These calculated values have been blurred a little, so none is exact

wurtzite GaN, Mn replacing a Ga atom beside Al replacing a Ga atom
functional: approximate HSE06
ε(0/-1) referenced to the valence band edge: 1.25 eV

β-Ga2O3, complex of a Fe atom occupying a Ga site and N substituting for O
functional: approximate HSE06
remark: the host may rearrange around Fe_Ga–N_O(+4); Fe_Ga–N_O(+4) may not be converged; Fe_Ga–N_O(+2) has rearranged away from the named sites; the host may rearrange around Fe_Ga–N_O(+2)
(+4/+2) level measured from the valence band maximum: 1.1 eV

polar orthorhombic HfO2, F on O's site next to Y on Hf's site
functional: approximate HSE06
thermodynamic charge transition level (0/-2) from the valence band: 5.28 eV

alpha-quartz SiO2, O vacancy
functional: approximate HSE06
transition level for 0/-1 relative to the VBM: 8.07 eV

monoclinic ZrO2, O vacancy directly beside substitutional Ti on the Zr site
functional: approximate HSE06
0/-1 level relative to the VBM: 4.73 eV